# ML estimates for materials that may not exist (not first-principles results)

We ran ML-r2SCAN+rVV10 on the (010) face of ordered GaSb0.25P0.75 (No. 31) and found that its ionization potential is 5.07 eV.
We ran ML-r2SCAN+rVV10 on the (001) face of K3(SH)S (No. 14) and found that its ionization potential is 3.11 eV.
We ran ML-r2SCAN+rVV10 on the (011) face of rubidium copper tin telluride RbCuSnTe2 (No. 62) and found that its ionization potential is 3.56 eV.
We ran ML-r2SCAN meta-GGA on the (-111) face of Ca3La2Ag3CrF18 (No. 1) and found that its ionization potential is 5.66 eV.
When the (100) surface of BaCaMgAs2 (Cmc21) is calculated with ML-r2SCAN+rVV10, the ionization potential is 3.90 eV.
We ran ML-r2SCAN meta-GGA on the (010) face of yttrium gallium oxide Y4Ga4O11 (No. 1) and found that its ionization potential is 4.67 eV.
When the (10-11) face of barium cadmium titanium oxide Ba3CdTi2O8 (No. 164) is calculated with ML-r2SCAN meta-GGA, the ionization potential is 4.67 eV.
We ran ML-r2SCAN meta-GGA on the (110) face of magnesium fluoride MgF2 (No. 136) and found that its ionization potential is 9.29 eV.
When the (101) surface of Li4CdZnS4 (P-42m) is calculated with ML-r2SCAN+rVV10, the ionization potential is 5.44 eV.
When the (131) surface of Ni2HgF6 (Cmce) is calculated with ML-r2SCAN meta-GGA, the ionization potential is 7.34 eV.
We ran ML-r2SCAN meta-GGA on the (0001) surface of SrGe3Se4 (R3m) and found that its ionization potential is 4.96 eV.
We ran ML-r2SCAN meta-GGA on the (121) face of silver chromium hafnium sulfide AgCrHfS4 (No. 74) and found that its ionization potential is 5.66 eV.
We ran ML-r2SCAN meta-GGA on the (11-1) face of ordered Ta0.5Nb0.5F2 (No. 12) and found that its ionization potential is 4.33 eV.
When the (011) surface of Co(PF6)F (Pnma) is calculated with ML-r2SCAN+rVV10, the ionization potential is 8.23 eV.
When the (100) face of K(NH3)2Br (No. 15) is calculated with ML-r2SCAN+rVV10, the ionization potential is 5.51 eV.
When the (221) face of strontium lanthanum phosphide Sr3LaP3 (No. 198) is calculated with ML-r2SCAN+rVV10, the ionization potential is 3.10 eV.